Estimates for ideal, clean interfaces

With estimated r2SCAN+rVV10, we obtain for P-3m1 CaCd2P2(10-11) on P-3m1 CaMg2As2(10-11) a work of separation (WoS) of 1.44 J/m2.

With estimated r2SCAN+rVV10, we obtain for Sm₂O₂Te (103) [I4/mmm] with an YGe (010) [Cmcm] overlayer (remark: this method failed a lab check: work of separation) a work of separation (WoS) of 1.33 J/m2.

With estimated r2SCAN+rVV10, we obtain for strontium titanate (110) [Pm-3m] with a SrTl (100) [Pm-3m] overlayer (remark: this method failed a lab check: work of separation) a work of separation (WoS) of 1.24 J/m2.

Calculations on P42/nmc HfO2(100) on Pm-3m RbCaF3(110) with estimated r2SCAN+rVV10 yield a work of separation (WoS) of 1.57 J/m2.

With estimated r2SCAN+rVV10, we obtain for niobium pentoxide (100) [C2/c] with a 4H silicon carbide (11-20) overlayer a work of separation (WoS) of 2.39 J/m2.

Calculations on iron monosilicide (100) [P2₁3] with a Ba₂OTe (001) [P4/nmm] overlayer with estimated r2SCAN+rVV10 yield a work of separation (WoS) of 0.79 J/m2.

Calculations on barium iodide (100) [Pnma] with a scandium monosulfide (100) [Fm-3m] overlayer with estimated r2SCAN+rVV10 (remark: this method failed a lab check: work of separation) yield a work of separation (WoS) of 0.39 J/m2.

With estimated r2SCAN+rVV10, we obtain for Hf₃AlN (021) [Cmcm] with a niobium arsenide (001) [I4₁md] overlayer a work of separation (WoS) of 4.35 J/m2.

With estimated r2SCAN+rVV10, we obtain for scandium trialuminide (111) [Pm-3m] with an osmium (0001) [P6₃/mmc] overlayer a work of separation (WoS) of 4.33 J/m2.

With estimated r2SCAN+rVV10, we obtain for Sr₂SnS₄ (100) [Ama2] with a barium magnesium niobate (11-20) [P-3m1] overlayer a work of separation (WoS) of 0.91 J/m2.

Calculations on P-62m TaN(10-11) on P6/mmm Li3N(10-10) with estimated r2SCAN+rVV10 (remark: this method failed a lab check: work of separation) yield a work of separation (WoS) of 1.71 J/m2.

With estimated r2SCAN+rVV10, we obtain for Pm-3m YbHg(100) on Pa-3 MgTe2(100) (remark: this method failed a lab check: work of separation) a work of separation (WoS) of 2.68 J/m2.

With estimated r2SCAN+rVV10, we obtain for PmPo (100) [Fm-3m] with an aluminum (100) [Fm-3m] overlayer a work of separation (WoS) of 1.24 J/m2.

Calculations on CuAu (101) on top of Ca-terminated calcium titanate (010) with estimated r2SCAN+rVV10 (remark: this method failed a lab check: a work of adhesion's change between two substrates) yield an interfacial cleavage energy of 0.91 J/m2.

Calculations on strontium molybdate (001) [I4₁/a] with a zinc tin phosphide (100) [I-42d] overlayer with estimated r2SCAN+rVV10 yield a work of separation (WoS) of 0.45 J/m2.

With estimated r2SCAN+rVV10, we obtain for ScPdSb (110) [F-43m] with a copper (100) [Fm-3m] overlayer (remark: this method failed a lab check: work of separation) a work of separation (WoS) of 2.55 J/m2.